{"formula": "Au6 Ga2 Hf2 Ir7", "sg": "C2/m, monoclinic", "xc": "ML-r²SCAN", "maximum ρλ over the transport axes [×10⁻¹⁶ Ω m²]": 36.9}
{"formula": "B2 Ni8 Y1 Zr1", "sg": "P6/mmm, hexagonal", "xc": "ML-r²SCAN", "maximum ρλ over the transport axes [×10⁻¹⁶ Ω m²]": 21.2}
{"formula": "Ge2 Ni1 Ti2", "sg": "P6_3/mmc, hexagonal", "xc": "ML-r²SCAN", "maximum ρλ over the transport axes [×10⁻¹⁶ Ω m²]": 26.0}
{"formula": "Ni4 Pt8 Y1", "sg": "I4/mmm, tetragonal", "xc": "ML-r²SCAN", "maximum ρλ over the transport axes [×10⁻¹⁶ Ω m²]": 14.3}
{"formula": "CoPd", "sg": "Pmmn", "xc": "ML-r²SCAN", "maximum ρλ over the transport axes [×10⁻¹⁶ Ω m²]": 11.8}
{"formula": "Hf1 Mn4 Zn8", "sg": "I4/mmm, tetragonal", "xc": "ML-r²SCAN", "maximum ρλ over the transport axes [×10⁻¹⁶ Ω m²]": 27.6}
{"formula": "BaCaBiTiO6", "sg": "P-1", "xc": "ML-r²SCAN", "maximum ρλ over the transport axes [×10⁻¹⁶ Ω m²]": 108}
{"formula": "Bi1 Nd2", "sg": "I4/mmm, tetragonal", "xc": "ML-r²SCAN+rVV10", "maximum ρλ over the transport axes [×10⁻¹⁶ Ω m²]": 43.4}
{"formula": "Ga7 La4 Pd1 Pt1", "sg": "Pmma, orthorhombic", "xc": "ML-r²SCAN", "maximum ρλ over the transport axes [×10⁻¹⁶ Ω m²]": 45.5}
{"formula": "Zn5Hf4Cr", "sg": "P4/mmm", "xc": "ML-r²SCAN", "maximum ρλ over the transport axes [×10⁻¹⁶ Ω m²]": 76}
{"formula": "Ag4 Ba3 Sn4", "sg": "Immm, orthorhombic", "xc": "ML-r²SCAN+rVV10", "maximum ρλ over the transport axes [×10⁻¹⁶ Ω m²]": 37.2}
{"formula": "Mn3 P1", "sg": "I-4, tetragonal", "xc": "ML-r²SCAN", "maximum ρλ over the transport axes [×10⁻¹⁶ Ω m²]": 57}
{"formula": "Mn2CoPt3", "sg": "R32", "xc": "ML-r²SCAN", "maximum ρλ over the transport axes [×10⁻¹⁶ Ω m²]": 22.7}
{"formula": "Al1 Mo4 Sc5", "sg": "P4/mmm, tetragonal", "xc": "ML-r²SCAN", "maximum ρλ over the transport axes [×10⁻¹⁶ Ω m²]": 29.8}
{"formula": "Zr4Ti2Si3Ag3", "sg": "P-3m1", "xc": "ML-r²SCAN", "maximum ρλ over the transport axes [×10⁻¹⁶ Ω m²]": 37.9}
{"formula": "In12 Pt7 Y2", "sg": "P321, trigonal", "xc": "ML-r²SCAN", "maximum ρλ over the transport axes [×10⁻¹⁶ Ω m²]": 41.1}